Machine-learning estimates, not calculations

surrogate HSE06 hybrid DFT run on silicon-I, substitutional boron impurity next to a substitutional tantalum impurity finished: pair binding energy (positive if bound) for p-type limit, E_F = E_v = 0.62 eV
ML-r2SCAN meta-GGA run on fluorite-type calcium fluoride (space group #225), migration of the Ge_Ca–Vac_Ca pair, neutral charge state finished: migration barrier = 2.02 eV
estimated HSE06 hybrid DFT run on monoclinic hafnium oxide (space group #14), migration of the nitrogen interstitial, 3- charge state finished: migration barrier = 2.28 eV
ML-HSE06 hybrid DFT run on monoclinic HfZrO4 (HZO) (space group #7), calcium replacing hafnium next to silicon replacing zirconium, an ordered alloy (remark: shallow levels aren't counted) finished: (4−/2−) thermodynamic transition level above the valence band edge = 5.42 eV
estimated HSE06 hybrid DFT run on monoclinic InGaZnO4 (IGZO) (space group #10), lithium replacing indium next to zirconium replacing indium, an ordered alloy (remark: shallow levels aren't counted) finished: (−/0) thermodynamic transition level above the valence band edge = 0.74 eV
ML-predicted HSE06 hybrid DFT run on β-gallium oxide (space group #12), phosphorus replacing gallium next to an interstitial hydrogen atom finished: pair binding energy (positive if bound) for P_Ga^•• + H_i^• ⇌ (P_Ga-H_i)^••• = -0.47 eV
ML-HSE06 hybrid DFT run on hafnon (hafnium silicate), tantalum replacing silicon next to an interstitial iron atom (remark: shallow levels aren't counted) finished: (2+/3+) thermodynamic transition level above the valence band edge = 2.21 eV
ML-HSE06 hybrid DFT run on alpha-quartz silica (space group #154), potassium replacing silicon next to an interstitial fluorine atom (remark: shallow levels aren't counted) finished: (4−/3−) thermodynamic transition level above the valence band edge = 4.65 eV
ML-r2SCAN meta-GGA run on zinc blende gallium phosphide (space group #216), migration of the F_P–Vac_P pair, 1+ charge state finished: migration barrier = 2.52 eV
ML-predicted r2SCAN meta-GGA run on zinc blende ZnSe (space group #216), migration of the iron interstitial, neutral charge state finished: migration barrier = 0.53 eV
ML-predicted HSE06 hybrid DFT run on wurtzite gallium nitride, germanium replacing gallium next to hafnium replacing gallium finished: pair binding energy (positive if bound) for neutral defects = -0.43 eV
ML-estimated HSE06 hybrid DFT run on monoclinic zirconia (space group #14), arsenic replacing zirconium next to manganese replacing zirconium (remark: shallow levels aren't counted) finished: (−/0) thermodynamic transition level below the conduction band edge = 2.6 eV